Surrogate-model predictions

[ML-r2SCAN+rVV10] La2O3(110) [Ia-3] on a TlBr(110) [Pm-3m] substrate: work of separation per unit area = 0.8 J m⁻²
[ML-r2SCAN+rVV10] Cu(111) [Fm-3m] on a TaB(001) [Cmcm] substrate: work of separation per unit area = 3.8 J m⁻²
[ML-r2SCAN+rVV10] VIr3(110) [Pm-3m] on a V3Si(110) [Pm-3n] substrate: work of separation per unit area = 7 J m⁻²
[ML-r2SCAN+rVV10] TiAl(101) [P4/mmm] on a PtCoO2(0001) [R-3m] substrate: work of separation per unit area = 7.4 J m⁻²
[ML-r2SCAN+rVV10] Ge(111) [Fd-3m] on a LaOS(110) [Cmce] substrate: work of separation per unit area = 1 J m⁻²
[ML-r2SCAN+rVV10] Mo5Si3(100) [I4/mcm] on a NbAu2(10-11) [P6/mmm] substrate: work of separation per unit area = 4 J m⁻²
[ML-r2SCAN+rVV10] GdSb(100) [Fm-3m] on a NaNO3(11-20) [R-3c] substrate (remark: this method failed a lab check: work of separation): work of separation per unit area = 1 J m⁻²
[ML-r2SCAN+rVV10] CuZn(110) bonded to VSi2(11−21) (remark: this method has passed no lab check, and failed one on pairs that react): interface separation energy = 2.3 J m⁻²
[ML-r2SCAN+rVV10] LuVO4(100) [I4_1/amd] on a MgTe2O5(010) [Pbcn] substrate: work of separation per unit area = 1.1 J m⁻²
[ML-r2SCAN+rVV10] P4/mmm MnPd(001) on Pm-3m PrHg(111): work of separation per unit area = 2.7 J m⁻²
[ML-r2SCAN+rVV10] LaMg3(100) [Fm-3m] on a LaBi(100) [Fm-3m] substrate: work of separation per unit area = 1.2 J m⁻²
[ML-r2SCAN+rVV10] ThOSe(001) [P4/nmm] on a CuInO2(11-20) [R-3m] substrate: work of separation per unit area = 0.6 J m⁻²
[ML-r2SCAN+rVV10] Ti5Te4(100) [I4/m] on a TmIn3(110) [Pm-3m] substrate: work of separation per unit area = 1 J m⁻²
[ML-r2SCAN+rVV10] CuAl2(110) [I4/mcm] on a CaAgAs(10-10) [P-62m] substrate (remark: this method failed a lab check: work of separation): work of separation per unit area = 1.9 J m⁻²
[ML-r2SCAN+rVV10] ZrSi(010) [Cmcm] on a TaN(10-10) [P-62m] substrate: work of separation per unit area = 3.3 J m⁻²
[ML-r2SCAN+rVV10] ThGe(100) [Fm-3m] on a Fe(110) [Im-3m] substrate: work of separation per unit area = 3.1 J m⁻²
[ML-r2SCAN+rVV10] P63/mmc AuSn(10-11) on P42/ncm AuI(001) (remark: this method failed a lab check: work of separation): work of separation per unit area = 0.4 J m⁻²
[ML-r2SCAN+rVV10] CuZn(110) bonded to NbB(010) (remark: this method has passed no lab check, and failed one on pairs that react): interface separation energy = 3.4 J m⁻²
[ML-r2SCAN+rVV10] LaSn3(100) [Pm-3m] on a ZrMo2(100) [Fd-3m] substrate: work of separation per unit area = 3.3 J m⁻²
[ML-r2SCAN+rVV10] Ca3WO6(10-1) [P2_1/c] on an YScO3(001) [Pnma] substrate: work of separation per unit area = 3 J m⁻²
[ML-r2SCAN+rVV10] PtS2(0001) [P-3m1] on a ZnSnSb2(101) [I-42d] substrate: work of separation per unit area = 0.4 J m⁻²
[ML-r2SCAN+rVV10] LaRh(010) [Cmcm] on a PrH2(111) [Fm-3m] substrate: work of separation per unit area = 1 J m⁻²
[ML-r2SCAN+rVV10] Hf2Si(211) [I4/mcm] on a TbMg(100) [Pm-3m] substrate: work of separation per unit area = 2.6 J m⁻²
[ML-r2SCAN+rVV10] Fm-3m TbAs(100) on P-6m2 NbN(10-12): work of separation per unit area = 2.7 J m⁻²
[ML-r2SCAN+rVV10] KYS2(10-14) [R-3m] on a NaBr(100) [Fm-3m] substrate: work of separation per unit area = 0.6 J m⁻²
[ML-r2SCAN+rVV10] Fe2B(101) [I4/mcm] on a SiO2(100) [P4_12_12] substrate (remark: this method failed a lab check: work of separation): work of separation per unit area = 2.3 J m⁻²
[ML-r2SCAN+rVV10] RhSi(110) [P2_13] on a LaYO3(100) [Pnma] substrate (remark: this method failed a lab check: work of separation): work of separation per unit area = 1.5 J m⁻²
[ML-r2SCAN+rVV10] Y2C(10-14) [R-3m] on a MgSiN2(010) [Pna2_1] substrate (remark: this method failed a lab check: work of separation): work of separation per unit area = 2.9 J m⁻²
[ML-r2SCAN+rVV10] CsPbCl3(110) [Pm-3m] on a SnO2(100) [P4_2/mnm] substrate: work of separation per unit area = 0.7 J m⁻²
[ML-r2SCAN+rVV10] Sr2SnS4(100) [Ama2] on a GeTe(110) [Fm-3m] substrate: work of separation per unit area = 0.5 J m⁻²
[ML-r2SCAN+rVV10] P63/mmc Ru(0001) on Pa-3 PdSb2(111): work of separation per unit area = 2.9 J m⁻²
[ML-r2SCAN+rVV10] CuAlS2(110) [I-42d] on a Cu2O(110) [Pn-3m] substrate: work of separation per unit area = 1.4 J m⁻²